# A fitted model's guesses for possibly hypothetical materials

ML-r²SCAN+rVV10 run on melt-quenched amorphous Si-Ca-O-N (cation ratio Si:Ca = 62:38, N/(N+O) = 0.4) (remark: a learned potential made the glass) finished: Young's modulus of elasticity = 107 GPa
ML-r²SCAN+rVV10 run on melt-quenched amorphous tin zirconium oxide (Sn0.83Zr0.17O2) (remark: a learned potential made the glass) finished: Young's modulus of elasticity = 130 GPa
ML-r²SCAN+rVV10 run on melt-quenched amorphous Ti-Si-O-N (cation ratio Ti:Si = 59:41, N/(N+O) = 0.08) (remark: a learned potential made the glass) finished: Young's modulus of elasticity = 96 GPa
ML-r²SCAN+rVV10 run on melt-quenched amorphous La-Al-O-N (cation ratio La:Al = 74:26, N/(N+O) = 0.3) (remark: a learned potential made the glass) finished: Young's modulus of elasticity = 82 GPa
ML-r²SCAN+rVV10 run on melt-quenched amorphous TiTaLaOx (Ti:Ta:La = 65:26:9) (remark: a learned potential made the glass) finished: Young's modulus of elasticity = 108 GPa
ML-r²SCAN+rVV10 run on melt-quenched amorphous bismuth gallium oxide (Ga/(Bi+Ga) = 0.46) (remark: a learned potential made the glass) finished: Young's modulus of elasticity = 57 GPa
ML-r²SCAN+rVV10 run on melt-quenched amorphous SiPAlOx (Si:P:Al = 49:37:14) (remark: a learned potential made the glass) finished: Young's modulus of elasticity = 61 GPa
ML-r²SCAN+rVV10 run on amorphous Sb48Ga14Se38 (remark: a learned potential made the glass) finished: Young's modulus of elasticity = 29.7 GPa
ML-DFT-r2SCAN run on amorphous Fe79P13B8 (remark: a learned potential made the glass; the modulus is about 15% above a fully relaxed glass's) finished: Young's modulus of elasticity = 152 GPa
ML-r²SCAN+rVV10 run on melt-quenched amorphous zirconium yttrium oxide (Y/(Zr+Y) = 0.15) (remark: a learned potential made the glass) finished: Young's modulus of elasticity = 137 GPa
ML-r²SCAN+rVV10 run on amorphous In66Ga19W15 oxide (remark: a learned potential made the glass) finished: Young's modulus of elasticity = 96 GPa
ML-r²SCAN+rVV10 run on amorphous In71Nb25Ag4 oxide (remark: a learned potential made the glass) finished: Young's modulus of elasticity = 97 GPa